Properties predicted by machine learning (not simulated directly)

Task: estimate the ML-r2SCAN+rVV10 with HSE06 band edges result for orthorhombic SrGd2O4(001) grown on cubic YN(100) (remark: 4f levels left out).
Answer: hole barrier from SrGd2O4 into YN -2.26 eV